1. a-(Y2O3)0.311(SiO2)0.485(La2O3)0.205: ML-DFT (r2SCAN) (remark: a learned potential made the glass) estimated Eg including tail states 4.40 eV
2. a-Si0.95Al0.05O1.72N0.17: ML-DFT (r2SCAN) (remark: a learned potential made the glass) estimated Eg including tail states 4.39 eV
3. a-La0.42Si0.29Mg0.23Ti0.06O1.077N0.322: ML-DFT (r2SCAN) (remark: a learned potential made the glass) estimated Eg including tail states 2.89 eV
4. amorphous Si57Pt43 oxynitride with 19% N: ML-hybrid DFT (HSE06) (remark: a learned potential made the glass) estimated Eg including tail states 3.29 eV
5. a-Ga3As70Se12S15: ML-r2SCAN+D3 (remark: a learned potential made the glass) estimated electronic band gap ignoring tail states 1.42 eV
6. a-As22Te55Se23: ML-hybrid DFT (HSE06) (remark: a learned potential made the glass) estimated electronic band gap ignoring tail states 1.41 eV
7. a-Si0.59Y0.37Ta0.04O1.117N0.479: ML-hybrid DFT (HSE06) (remark: a learned potential made the glass) estimated Eg including tail states 4.34 eV
8. a-(Sc2O3)0.208(Al2O3)0.181(MgO)0.306(SiO2)0.306: ML-hybrid DFT (HSE06) (remark: a learned potential made the glass) estimated Eg including tail states 5.39 eV
9. amorphous Ge18As12Ga70: ML-hybrid DFT (HSE06) (remark: a learned potential made the glass) estimated electronic band gap ignoring tail states 1.85 eV
10. a-(SiO2)0.645(Al2O3)0.093(TiO2)0.131(MgO)0.131: ML-hybrid DFT (HSE06) (remark: a learned potential made the glass) estimated Eg including tail states 4.54 eV
11. amorphous As77Al18Y5 oxynitride with 40% N: ML-hybrid DFT (HSE06) (remark: a learned potential made the glass) estimated Eg including tail states 3.39 eV
12. amorphous Si49Sc25Al22Y4 oxynitride with 13% N: ML-DFT (r2SCAN) (remark: a learned potential made the glass) estimated Eg including tail states 3.57 eV
13. a-Mg0.56Ge0.39Ti0.05O0.96N0.32: ML-DFT (r2SCAN) (remark: a learned potential made the glass) estimated Eg including tail states 2.76 eV
14. a-Ga8Si9As21Te62: ML-hybrid DFT (HSE06) (remark: a learned potential made the glass) estimated electronic band gap ignoring tail states 1.44 eV
15. amorphous P17S83: ML-hybrid DFT (HSE06) (remark: a learned potential made the glass) estimated electronic band gap ignoring tail states 3.20 eV
16. a-Sb36Te13Se35S16: ML-hybrid DFT (HSE06) (remark: a learned potential made the glass) estimated electronic band gap ignoring tail states 1.71 eV
17. a-Ge29As18S53: ML-hybrid DFT (HSE06) (remark: a learned potential made the glass) estimated electronic band gap ignoring tail states 2.45 eV
18. amorphous Si73Sc20Y7 oxide: ML-DFT (r2SCAN) (remark: a learned potential made the glass) estimated Eg including tail states 4.49 eV
19. amorphous Al81Si19 oxynitride with 27% N: ML-DFT (r2SCAN) (remark: a learned potential made the glass) estimated Eg including tail states 3.28 eV
20. a-Ta0.58Si0.42O1.342N0.632: ML-DFT (r2SCAN) (remark: a learned potential made the glass) estimated Eg including tail states 2.44 eV
21. a-(SiO2)0.8(TiO2)0.2: ML-DFT (r2SCAN) (remark: a learned potential made the glass) estimated Eg including tail states 3.79 eV
22. amorphous As28Ge13Te43S16: ML-hybrid DFT (HSE06) (remark: a learned potential made the glass) estimated electronic band gap ignoring tail states 1.57 eV
23. a-(SiO2)0.866(Al2O3)0.07(TiO2)0.064: ML-DFT (r2SCAN) (remark: a learned potential made the glass) estimated Eg including tail states 3.57 eV
24. a-Ge17Si15Sb48Se20: ML-hybrid DFT (HSE06) (remark: a learned potential made the glass) estimated electronic band gap ignoring tail states 1.37 eV